ML estimates for real and hypothetical materials (not first-principles results):

With ML-r²SCAN, we obtain for monoclinic CuNi(CrO$_{4}$)$_{2}$ (space group P2$_{1}$/m, monoclinic) a Poisson ratio of 0.256. Calculations on Dy4CuAu (space group F-43m) with ML-r²SCAN yield a Poisson ratio of 0.334. Calculations on rhombohedral BaSrInTaO$_{6}$ (space group R3, rhombohedral) with ML-r²SCAN yield a Poisson ratio of 0.290. With ML-r²SCAN, we obtain for trigonal In$_{2}$N (space group P$\bar{3}$m1, trigonal) a Poisson ratio of 0.295. Calculations on Ti3Ni2Zn (space group Pmn21) with ML-r²SCAN yield a Poisson ratio of 0.359. Calculations on trigonal RaNiAsO$_{6}$ (space group P312, trigonal) with ML-r²SCAN yield a Poisson ratio of 0.313. Calculations on monoclinic NiSe$_{3}$O$_{9}$ (space group Cc, monoclinic) with ML-r²SCAN+U yield a Poisson ratio of 0.266. With ML-r²SCAN, we obtain for monoclinic PdNb$_{4}$C$_{2}$S$_{4}$ (space group P2/m, monoclinic) a Poisson ratio of 0.294.